Neural-network predictions for real and hypothetical materials (not first-principles results).

[ML-r²SCAN, without spin-orbit coupling, over all directions] monoclinic Ge(PO₄)(OH) [Cm]: effective mass of electrons = 0.5 m₀
[ML-r²SCAN, without spin-orbit coupling, over all directions] rhombohedral gold tantalum oxide (AuTaO₃) [R3̄c]: effective mass of electrons = 0.4 m₀
[ML-r²SCAN+rVV10] LiHBrCl [Cmc21]: effective mass of electrons = 0.4 m₀
[ML-r²SCAN+rVV10] Cs2KTaTe4 [I-42m]: effective mass of electrons = 0.8 m₀
[ML-r²SCAN+rVV10] monoclinic Na₄MgGe₂Te₆ [C2]: effective mass of electrons = 0.6 m₀
[ML-DFT (r2SCAN)] orthorhombic barium titanium oxide (Ba₂TiO₄) [Pbam]: effective mass of electrons = 1.2 m₀
[ML-r²SCAN+rVV10] monoclinic C₉H₁₃ClO₄ [P2₁]: effective mass of electrons = 8 m₀
[ML-r²SCAN+rVV10] cubic potassium strontium mercury antimonide (KSrHgSb) [F4̄3m]: effective mass of electrons = 0.23 m₀
[ML-DFT (r2SCAN)] trigonal ordered K₁.₅Li₀.₅CrO₄ [P3̄m1]: effective mass of electrons = 7 m₀
[ML-r²SCAN+U] monoclinic As₃(NiO₄)₂ [P2₁/c]: effective mass of electrons = 3 m₀
[ML-r²SCAN+U] γ-CaSO₄ [P6₂22]: effective mass of electrons = 0.6 m₀
[ML-DFT (r2SCAN)] monoclinic rubidium calcium bromide (RbCaBr₃) [C2]: effective mass of electrons = 0.4 m₀